Machine-learning estimates for possibly hypothetical materials

Calculations on the rubidium potassium palladium phosphide RbKPdP₂ (space group Cmcm, no. 63) with ML-r²SCAN+SOC yield a r2SCAN gap with the coupling of 1.03 eV.